Machine-learning estimates, not calculations

{"compound": "wurtzite AlN", "system": "interstitial Na atom immediately neighbouring the O_N substitutional defect", "method": "ML-estimated HSE06", "binding energy (positive if they attract) (O_N(+1) + Na_i(+1) → O_N–Na_i(+2)) [eV]": -0.67}
{"compound": "β-Si3N4", "system": "Li_i defect paired with one O atom in place of a host N atom at nearest-neighbour distance", "method": "ML-HSE06", "complex binding energy for total charge 0 [eV]": 1.51}
{"compound": "wurtzite GaN", "system": "nearest-neighbour pair of a single La atom replacing Ga and the Co interstitial", "method": "ML-estimated HSE06", "Fermi-level-dependent binding energy at mid-gap [eV]": 0.22}
{"compound": "2H-MoS2", "space_group": "P63/mmc", "system": "Sn on Mo's site next to interstitial H", "method": "ML-HSE06", "binding energy for all-neutral constituents [eV]": 1.49}
{"compound": "monoclinic HfO2", "system": "single Cu interstitial with the F_i defect as its nearest neighbour", "method": "ML-HSE06", "complex binding energy for total charge +1 [eV]": 0.86}
{"compound": "bulk 2H-WS2", "system": "Hf_W-Zr_W pair", "method": "ML-estimated HSE06", "pair binding energy at total charge -2 [eV]": -0.03}
{"compound": "low quartz (SiO2)", "system": "interstitial Cu next to interstitial K", "method": "estimated HSE06", "neutral binding energy [eV]": 4.17}
{"compound": "HfZrO4", "space_group": "Pc", "system": "Si at a site normally held by Hf as a nearest neighbour of the Ca-on-Zr substitution, an ordered alloy", "method": "ML-estimated HSE06", "binding energy evaluated at mid-gap [eV]": 0.58}
{"compound": "4H-SiC", "system": "nearest-neighbor pair of a N_i interstitial and aluminum replacing a silicon atom", "method": "ML-HSE06", "binding energy (positive if they attract) (Al_Si(-1) + N_i(+1) → Al_Si–N_i(0)) [eV]": 1.03}
{"compound": "β-Ga2O3", "space_group": "C2/m", "system": "missing O atom beside a Ca atom occupying a Ga site", "method": "surrogate HSE06", "binding energy with the Fermi level at the conduction band's bottom [eV]": 0.31}
{"compound": "bixbyite In2O3", "space_group": "Ia-3", "system": "nitrogen substituting for oxygen next to sulfur replacing an oxygen atom", "method": "estimated HSE06", "binding energy (positive if they attract) (Fermi level at the host's own trapped hole's level) [eV]": -3.99}
{"compound": "zinc-blende ZnS", "system": "complex of C substituting for S and Cl at a S site", "method": "ML-HSE06", "binding energy when E_F lies at the conduction band's bottom [eV]": 1.01}
{"compound": "silicon", "system": "Au_Si-Au_Si pair", "method": "surrogate HSE06", "binding energy for Au_Si(0) + Au_Si(+1) → Au_Si–Au_Si(+1) [eV]": 1.45}
{"compound": "alpha-BeO", "system": "nearest-neighbor pair of a Cl atom at an interstitial site and Ta at a Be site", "method": "estimated HSE06", "Fermi-level-dependent binding energy at mid-gap [eV]": 1.18}
{"compound": "crystalline InGaZnO4, with Ga and Zn ordered in rows", "system": "Lu on the Ga sublattice and Ti at a site normally held by In side by side", "method": "ML-predicted HSE06", "binding energy (positive if they attract) (between neutral defects) [eV]": 0.15}
{"compound": "zinc-blende ZnSe", "system": "Ti on the Zn sublattice directly beside C on the Zn sublattice", "method": "ML-predicted HSE06", "energy lowering upon pairing, C_Zn(+2) + Ti_Zn(+2) → C_Zn–Ti_Zn(+4) [eV]": -1.05}